Formula  Space group  System  Method  Remark  Result
cubic In12 Ru1  Im$\bar{3}$m  -  ML-r2SCAN meta-GGA  -  estimated VBM–CBM gap 0.0 eV
amorphous La72Se28 oxynitride with 35% N  -  -  ML-r2SCAN meta-GGA  a learned potential made the glass  formation energy per atom (ΔE$_f$) -2.4 eV per atom
orthorhombic CuP$_2$O$_6$ (copper metaphosphate)  Immm  -  ML-r²SCAN+U  -  modulus of rigidity (G) 30 GPa
monoclinic Mn2 Sb4 Zn3  P2$_1$  (10$\bar{1}$)-oriented surface  an ML model of the study of adsorption in HSE06 (starting from r²SCAN+rVV10's structures)  -  HCOO adsorption energy (HSE06) -1.3 eV
cubic Ag4 Ga1 Po5  Pm$\bar{3}$m  -  ML-r²SCAN+rVV10  -  estimated VBM–CBM gap 0.0 eV
BaSrTiF6  P21  -  ML-HSE06 hybrid DFT  -  heat of formation -3.8 eV per atom
melt-quenched amorphous Si$_{70}$C$_{24}$O$_6$ (at.%, mass density 2.391 g cm⁻³)  -  -  ML-r²SCAN+rVV10  a learned potential made the glass  modulus of elasticity 142 GPa
orthorhombic Rb2 Se1 Te2 Ti1  Pmc2$_1$  neutral Se vacancy, Se-rich regime  ML-r2SCAN meta-GGA  -  formation energy 3.6 eV
Rh  Fm-3m  dilute Ti solute  ML-r2SCAN meta-GGA  -  solution energy referenced to the solute's elemental chemical potential -2.7 eV
silica (100) (I$\bar{4}$2d) on a tin monoxide (001) (P4/nmm) substrate  -  -  ML-r²SCAN+rVV10 with HSE06 band edges  -  valence band offset ΔE$_v$ (positive if lower in SnO) -4.7 eV
HfTa2Nb2Al2Fe5Si2  Pm  -  ML-r2SCAN meta-GGA  -  heat of formation -0.4 eV per atom
tetragonal As1 Fr1 Na2 S4  I$\bar{4}$2m  N at the S position  ML-HSE06 hybrid DFT  further charges may be stable  (0/+1) donor level above the valence band 0.9 eV
Pm-3m ZrIr3(111) on Fm-3m MgO(100)  -  -  ML-r²SCAN+rVV10 with HSE06 band edges  this method failed a lab check  n-type Schottky barrier 3.5 eV
trigonal Cs1 O2 Sm1  P$\bar{3}$m1  -  ML-r2SCAN meta-GGA  -  static relative permittivity 18
monoclinic B1 Bi1 Mn1 Y2  C2  (22$\bar{1}$)-oriented surface  ML-r²SCAN+rVV10  -  surface energy γ 1.2 J/m^2
Sc2MnAl5B2  P4/mbm  (301) surface  ML-r2SCAN meta-GGA  -  surface energy γ 1.7 J/m^2